Neural-network predictions for materials that may not exist (not first-principles results)

At the ML-r²SCAN with HSE06 band edges level, O vacancy in In2SiO5 [Immm] (in the growth that favours it most) (remark: further charges may be stable) shows a defect formation energy at mid-gap of -0.42 eV. According to an ML model of the study of a defect (r²SCAN+rVV10, against HSE06's band edges), the F_Te defect in KNaTe [Pnma] (remark: further charges may be stable) has a mid-gap defect formation energy in the most favourable chemical-potential limit of 0.72 eV. According to an ML model of the study of a defect (r²SCAN, against HSE06's band edges), the H_i defect in KCd2AlO4 [I-42m] (remark: further charges may be stable) has a mid-gap defect formation energy in the most favourable chemical-potential limit of -0.10 eV. At the ML-r²SCAN with HSE06 band edges level, N on S's site in Cu2InAlS4 [I-42m] (in the growth that favours it most) (remark: further charges may be stable) shows a defect formation energy at mid-gap of 2.22 eV. At the ML model of the study of a defect (r²SCAN, against HSE06's band edges, with one trapped carrier's self-interaction removed) level, the N_Se defect in MgSe [Fm-3m] (remark: further charges may be stable) shows a mid-gap defect formation energy in the most favourable chemical-potential limit of 1.46 eV. According to ML-r²SCAN with HSE06 band edges, the Cl_O defect in SrAl2Sb2O7 [R32] (in the growth regime where the defect forms most readily) (remark: further charges may be stable) has a defect formation energy at mid-gap of 1.76 eV. According to ML-r²SCAN+rVV10 with HSE06 band edges, the N_S defect in NbS3 [P-1] (in the growth regime where the defect forms most readily) (remark: further charges may be stable) has a defect formation energy at mid-gap of 1.96 eV. According to ML-r²SCAN with HSE06 band edges, O vacancy in Sr2Be2Al2O7 [R-3m] (in the growth that favours it most) (remark: further charges may be stable) has a defect formation energy at mid-gap of 0.22 eV. According to ML-r²SCAN with HSE06 band edges, the Te_Sb defect in Na3SbO3 [I-43m] (in the growth regime where the defect forms most readily) (remark: further charges may be stable) has a defect formation energy at mid-gap of 1.85 eV. According to ML-r²SCAN with HSE06 band edges, Y on Ta's site in YTaO4 [P21/c] (in the growth that favours it most) (remark: further charges may be stable) has a defect formation energy at mid-gap of 0.74 eV. According to ML-r²SCAN with HSE06 band edges, the V_Se defect in Hf2N2Se [Immm] (in the growth regime where the defect forms most readily) (remark: further charges may be stable) has a defect formation energy at mid-gap of 2.26 eV. At the ML-r²SCAN with HSE06 band edges level, the O_i defect in BaAs2O6 [P6_3/mcm] (in the growth regime where the defect forms most readily) (remark: further charges may be stable) shows a defect formation energy at mid-gap of 3.00 eV. According to ML-r²SCAN+rVV10 with HSE06 band edges, Cu vacancy in Cu2BeSiSe4 [Pc] (in the growth that favours it most) (remark: further charges may be stable) has a defect formation energy at mid-gap of -0.57 eV. According to ML-r²SCAN+rVV10 with HSE06 band edges, the V_As defect in MgGeAs2 [I-42d] (in the growth regime where the defect forms most readily) (remark: further charges may be stable) has a defect formation energy at mid-gap of 2.19 eV. At the ML-r²SCAN with HSE06 band edges level, the V_Li defect in LiZn2Si3O8(OH) [P-1] (in the growth regime where the defect forms most readily) (remark: further charges may be stable) shows a defect formation energy at mid-gap of 0.77 eV. At the ML-r²SCAN+rVV10 with HSE06 band edges level, the Ho_i defect in Ho3Ag3Te2Se4 [Fd-3m] (in the growth regime where the defect forms most readily) (remark: further charges may be stable) shows a defect formation energy at mid-gap of 3.52 eV. According to ML-r²SCAN with HSE06 band edges, interstitial O in Bi3(TeO6)(GdO3) [P63] (in the growth that favours it most) (remark: further charges may be stable) has a defect formation energy at mid-gap of 1.61 eV. At the ML-r²SCAN with HSE06 band edges level, the Sc_Sr defect in Ba3Sr4O7 [Immm] (in the growth regime where the defect forms most readily) (remark: further charges may be stable) shows a defect formation energy at mid-gap of -0.54 eV. According to ML-r²SCAN with HSE06 band edges, the H_i defect in BaGeTeO6 [P-6c2] (in the growth regime where the defect forms most readily) (remark: further charges may be stable) has a defect formation energy at mid-gap of 0.31 eV. According to ML-r²SCAN with HSE06 band edges, the Zn_i defect in Mg3ZnO4 [Pmmm] (in the growth regime where the defect forms most readily) (remark: further charges may be stable) has a defect formation energy at mid-gap of 5.19 eV. According to ML-r²SCAN+rVV10 with HSE06 band edges, the F_Te defect in TeO2 [C2/c] (in the growth regime where the defect forms most readily) (remark: further charges may be stable) has a defect formation energy at mid-gap of 2.81 eV. At the ML-r²SCAN with HSE06 band edges level, the N_O defect in BaAl2O4 [R3] (in the growth regime where the defect forms most readily) (remark: further charges may be stable) shows a defect formation energy at mid-gap of 2.11 eV. At the ML model of the study of a defect (r²SCAN, against HSE06's band edges) level, the La_Ba defect in BaO [Fm-3m] (remark: further charges may be stable) shows a mid-gap defect formation energy in the most favourable chemical-potential limit of -1.91 eV.